ZrSiSe contact to monolayer SnSe2 | ML-r2SCAN+rVV10 with HSE06 band edges (remark: this method failed a lab check) | n-type Schottky barrier 0.21 eV
2L-PdAsS | ML-r2SCAN+rVV10 (remark: this method failed a lab check) | work of separation 0.458 J m⁻²